Crystal	Theory	Remark	Formation energy [eV atom⁻¹]
53.1PbO·33.9HfO2·13Al2O3 glass	ML-r²SCAN+rVV10	a learned potential made the glass	-2.61
glassy Fe77Co5B18	ML-r2SCAN	a learned potential made the glass	0.04
38B2O3·59.2SiO2·2.8Y2O3 glass	ML-r²SCAN+rVV10	a learned potential made the glass	-2.78
amorphous N81P19 oxynitride with 43% N	ML-r²SCAN+rVV10	a learned potential made the glass	-0.92
32MgO·28.6SiO2·14.3B2O3·25.1ZrO2 glass	ML-r²SCAN+rVV10	a learned potential made the glass	-3.03
amorphous Ag7Sb4Te89	ML-r²SCAN+rVV10	a learned potential made the glass	0.11
77TeO2·17WO3·6PbO glass	ML-r²SCAN+rVV10	a learned potential made the glass	-1.35
Si0.58Ca0.29B0.09K0.04O1.376N0.153 glass	ML-r²SCAN+rVV10	a learned potential made the glass	-2.85
amorphous In29S69Se2	ML-r²SCAN+rVV10	a learned potential made the glass	-0.39
29.2In2O3·36.5SnO2·16.8Al2O3·17.5ZrO2 glass	ML-r²SCAN+rVV10	a learned potential made the glass	-2.32
69.5B2O3·20.3SiO2·10.2ZnO glass	ML-r²SCAN+rVV10	a learned potential made the glass	-2.56
Al0.78La0.22O1.147N0.235 glass	ML-r²SCAN+rVV10	a learned potential made the glass	-3.00
amorphous Sn43In40Al17 oxide	ML-r²SCAN+rVV10	a learned potential made the glass	-1.99
54Nb2O5·46Bi2O3 glass	ML-r²SCAN+rVV10	a learned potential made the glass	-2.31
glassy Co79Hf14Nb7	ML-r2SCAN	a learned potential made the glass	-0.01
amorphous Ge18Sb5Ga6S71	ML-r²SCAN+rVV10	a learned potential made the glass	-0.24